Rough figures, taken from calculations and perturbed at random

Within approximate HSE06, Mg substituting for Ga immediately neighbouring Mg substituting for Ga in β-Ga2O3 is found to have a transition level above valence band (-1/-2) of 0.51 eV.
Within approximate HSE06, F replacing an O atom in wurtzite BeO [P63mc] (remark: some electrons of F_O(-3) may be the host's own) is found to have a thermodynamic -1/-3 level above the valence band of 9.13 eV.
Within approximate HSE06, the 1NN complex of an empty O lattice site with Ge occupying one Al site in alpha-Al2O3 [R-3c] (remark: Ge_Al–v_O can rearrange into a lower defect) is found to have a -1/-2 charge-state transition energy above the VBM of 6.75 eV.
The Mg_Al-V_Al pair in rhombohedral LaAlO3 [R-3c] was studied in approximate HSE06, where its thermodynamic charge transition level (-2/-4) from the valence band equals 1.88 eV.